# Properties predicted by machine learning for real and hypothetical materials

monoclinic NbTe2(10-1) on a trigonal GaAsO4(0001) substrate, lattice match 3 by ML-r2SCAN+rVV10 with HSE06 band edges (remark: this method failed a lab check) -> n-type Schottky barrier height 1.4 eV
α-Ta(110) on a rhombohedral LiTaO3(11-20) substrate by ML-r2SCAN+rVV10 with HSE06 band edges (remark: this method failed a lab check) -> n-type Schottky barrier height 0.9 eV
monoclinic MoO2(10-1) on a cubic BaO(100) substrate by ML-r2SCAN+rVV10 with HSE06 band edges (remark: this method failed a lab check) -> n-type Schottky barrier height 2.6 eV
tetragonal Ba2Nb5O9(001) on a cubic ZrO2(110) substrate by ML-r2SCAN+rVV10 with HSE06 band edges (remark: this method failed a lab check) -> n-type Schottky barrier height 1.3 eV
hexagonal TaSi2(10-10) on a cubic Cu3TaS4(110) substrate by ML-r2SCAN+rVV10 with HSE06 band edges (remark: this method failed a lab check) -> n-type Schottky barrier height 1.3 eV
rutile RuO2(101) on a cubic BN(110) substrate by ML-r2SCAN+rVV10 with HSE06 band edges (remark: this method failed a lab check) -> n-type Schottky barrier height 4.2 eV
TiSi2(001) (Cmcm) on a rock-salt NiO(100) substrate by ML-r2SCAN+rVV10 with HSE06 band edges (remark: this method failed a lab check) -> n-type Schottky barrier height 2.4 eV
Fm-3m TiC(100) on Pnma Sb2S3(100) by ML-r2SCAN+rVV10 with HSE06 band edges (remark: this method failed a lab check) -> n-type Schottky barrier height 0.7 eV
pyrite-type PdSb2(100) on a M'-GdTaO4(001) substrate by ML-r2SCAN+rVV10 with HSE06 band edges (remark: this method failed a lab check; 4f levels left out) -> n-type Schottky barrier height 1.6 eV
rutile IrO2(110) on an ilmenite-type CaSnO3(10-14) substrate by ML-r2SCAN+rVV10 with HSE06 band edges (remark: this method failed a lab check) -> n-type Schottky barrier height 2.1 eV
P63/mmc Os(0001) on Fd-3m NiFe2O4(110) by ML-r2SCAN+rVV10 with HSE06 band edges (remark: this method failed a lab check) -> n-type Schottky barrier height 1.1 eV
face-centered cubic Ag(111) on a monoclinic Nb2O5(100) substrate by ML-r2SCAN+rVV10 with HSE06 band edges (remark: this method failed a lab check) -> n-type Schottky barrier height 0.1 eV
tetragonal TiAl3(112) on a monoclinic GdNbO4(010) substrate by ML-r2SCAN+rVV10 with HSE06 band edges (remark: this method failed a lab check; 4f levels left out) -> n-type Schottky barrier height 0.7 eV
tetragonal Ni2B(211) on a pyrochlore Ca2Nb2O7(110) substrate by ML-r2SCAN+rVV10 with HSE06 band edges (remark: this method failed a lab check) -> n-type Schottky barrier height 0.9 eV
Pm-3m NdCd(110) on Pmn21 Cu2ZnSiS4(010) by ML-r2SCAN+rVV10 with HSE06 band edges (remark: this method failed a lab check; 4f levels left out) -> n-type Schottky barrier height 1.0 eV
cubic Cu3Au(110) on a rhombohedral TlErS2(0001) substrate by ML-r2SCAN+rVV10 with HSE06 band edges (remark: this method failed a lab check; 4f levels left out) -> n-type Schottky barrier height 1.0 eV
P4/mmm FePd(101) on R3m InGaZnO4(11-20) by ML-r2SCAN+rVV10 with HSE06 band edges (remark: this method failed a lab check) -> n-type Schottky barrier height 0.2 eV
hexagonal V2AlC(0001) on a monoclinic XeF3(10-1) substrate by ML-r2SCAN+rVV10 with HSE06 band edges (remark: this method failed a lab check) -> n-type Schottky barrier height 1.7 eV
tetragonal HfSiS(001) on an orthorhombic BiInO3(110) substrate by ML-r2SCAN+rVV10 with HSE06 band edges (remark: this method failed a lab check) -> n-type Schottky barrier height 1.5 eV
D03 Fe3Al(100) on a cubic Rb2PtCl6(110) substrate by ML-r2SCAN+rVV10 with HSE06 band edges (remark: this method failed a lab check) -> n-type Schottky barrier height 0.5 eV
Pnma Cr3C2(001) on F-43m AlSb(110) by ML-r2SCAN+rVV10 with HSE06 band edges (remark: this method failed a lab check) -> n-type Schottky barrier height 0.8 eV
rhombohedral Ni3Se2(01-12) on a cubic PbSe(111) substrate by ML-r2SCAN+rVV10 with HSE06 band edges (remark: this method failed a lab check) -> n-type Schottky barrier height 0.4 eV
hexagonal Hf(10-10) on an orthorhombic SrZnO2(100) substrate, lattice match 4 by ML-r2SCAN+rVV10 with HSE06 band edges (remark: this method failed a lab check) -> n-type Schottky barrier height 0.7 eV
NiAs-type RhTe(10-11) on a cubic ZnS(111)B substrate, lattice match 4 by ML-r2SCAN+rVV10 with HSE06 band edges (remark: this method failed a lab check) -> n-type Schottky barrier height 1.9 eV